Surrogate-model predictions

When Pnnm InS(010) on Cmc21 Si2N2O(110) is calculated with ML-r2SCAN+rVV10, the work of separation is 1.4 J/m².

When a film of orthorhombic strontium stannate (001) on monoclinic lead sesquioxide (100) is calculated with ML-r2SCAN+rVV10, the work of separation is 1 J/m².